The (103) surface plane of In3Ru2 (space group I4/mmm) was studied in ML-r²SCAN+rVV10, where its work function equals 4.41 eV. Within ML-r²SCAN, the (01-12) surface plane of Sn3Te13PdPt3 (space group P-3m1) is found to have a work function of 4.78 eV. Within ML-r²SCAN, the (10-10) surface of LaSn3Ge2 (space group P6/mmm) is found to have a work function of 3.97 eV. The (110) surface plane of WCr3 (space group Fm-3m) was studied in ML-r²SCAN, where its work function equals 4.78 eV. Within ML-r²SCAN, the (10-13) surface of CaRh2Si (space group P63/mmc) is found to have a work function of 3.61 eV. The (31-1) surface plane of V2MnSe4 (space group C2/m) was studied in ML-r²SCAN, where its work function equals 4.96 eV. Within ML-r²SCAN+rVV10, the (0001) surface plane of Al2Nd2I (space group P6_3/mmc) is found to have a work function of 3.46 eV. Within ML-r²SCAN+rVV10, the (101) surface of Tm2RhAs (space group I41/amd) is found to have a work function of 3.43 eV. The (101) surface of NaSnN (space group P4/nmm) was studied in ML-r²SCAN, where its work function equals 3.11 eV. Within ML-r²SCAN+rVV10, the (101) surface of Pd2AuBi (space group P4/mmm) is found to have a work function of 4.47 eV. The (213) surface plane of Cu4TlSe3 (space group P4/mmm) was studied in ML-r²SCAN, where its work function equals 4.77 eV. Within ML-r²SCAN, the (11-23) surface plane of Fe2Si3 (space group R-3c) is found to have a work function of 4.65 eV. The (110) surface plane of K2SbTe6IrRh3 (space group Pmn2_1) was studied in ML-r²SCAN+rVV10, where its work function equals 3.91 eV. The (10-1) surface plane of Ag3CaIn (space group P2_1/m) was studied in ML-r²SCAN, where its work function equals 3.53 eV. Within ML-r²SCAN, the (211) surface plane of Ga3Ge2 (space group P4/mbm) is found to have a work function of 4.39 eV. The (102) surface plane of Ga4CuRh5 (space group P4/mmm) was studied in ML-r²SCAN, where its work function equals 4.76 eV. Within ML-r²SCAN+rVV10, the (001) surface plane of CoLaSb2 (space group P4/nmm) is found to have a work function of 4.57 eV. The (100) surface of RhGe (space group Pm-3m) was studied in ML-r²SCAN, where its work function equals 4.61 eV. The (210) surface of LaBi3 (space group Pm-3m) was studied in ML-r²SCAN+rVV10, where its work function equals 3.83 eV. The (310) surface plane of In5AuS8 (space group F-43m) was studied in ML-r²SCAN, where its work function equals 5.39 eV. Within ML-r²SCAN, the (0001) surface plane of Ga4Rh8La (space group P6_3mc) is found to have a work function of 3.76 eV. Within ML-r²SCAN, the (0001) surface of Al2TaNb3 (space group P-3m1) is found to have a work function of 4.02 eV. The (201) surface plane of IrLa3Si2 (space group Pnma) was studied in ML-r²SCAN, where its work function equals 3.02 eV. Within ML-r²SCAN, the (21-31) surface of CaAu8Bi3 (space group R3m) is found to have a work function of 4.34 eV. Within ML-r²SCAN, the (102) surface plane of SnGaAgO2 (space group I2_12_12_1) is found to have a work function of 4.36 eV. Within ML-r²SCAN, the (101) surface plane of PtLa (space group P4/mmm) is found to have a work function of 2.82 eV. Within ML-r²SCAN, the (211) surface of HfTiMnCo (space group P4mm) is found to have a work function of 3.70 eV. Within ML-r²SCAN, the (101) surface plane of Mn3Ba2Sb2O2 (space group I4/mmm) is found to have a work function of 2.86 eV. Within ML-r²SCAN, the (001) surface of NdHf2Zn4 (space group P42/mnm) is found to have a work function of 3.23 eV. The (10-11) surface plane of In2Ba (space group P6_3/mmc) was studied in ML-r²SCAN, where its work function equals 2.64 eV. The (321) surface plane of Zn11Pd2 (space group I-43m) was studied in ML-r²SCAN, where its work function equals 4.40 eV. Within ML-r²SCAN, the (010) surface of Ru2SnTe (space group Pmn21) is found to have a work function of 4.50 eV.